Surrogate-model predictions

- zinc-blende GaP, N_i^+1: estimated HSE06 migration barrier 1.59 eV
- ZnTe (F-43m), Zr_i [+4], zinc-blende: surrogate r2SCAN kinetic barrier to long-range diffusion 1.66 eV
- fcc Ag, Au(Ag) diffusing via V(Ag): ML-predicted r2SCAN migration energy 0.74 eV
- Si (Fd-3m), Ta in interstitial configuration [-1], diamond-cubic: ML-HSE06 rate-limiting migration barrier 2.28 eV
- Al2O3 (R-3c), interstitial C diffusion, corundum, charge 0: ML-estimated HSE06 migration barrier 2.8 eV
- ZnO (P63mc), migration of interstitial Si, wurtzite, charge +2: estimated r2SCAN migration energy 1 eV
- Si2N2O, C(i) with charge -2, orthorhombic: ML-r2SCAN migration barrier 1.9 eV
- WSe2, 0 state of P(i), bulk 2H: surrogate r2SCAN migration barrier 1 eV
- fcc Al, Bi_Al bound to a nearest-neighbour Al vacancy: ML-predicted r2SCAN migration barrier 1 eV
- wurtzite GaN, I interstitial [-1]: ML-predicted r2SCAN migration barrier 1.28 eV
- zinc-blende CdTe, Hf_int in charge state +4: surrogate r2SCAN kinetic barrier to long-range diffusion 1.54 eV
- Ti, Ti-site Se with an adjacent Ti vacancy, hcp: ML-estimated r2SCAN migration barrier 1.09 eV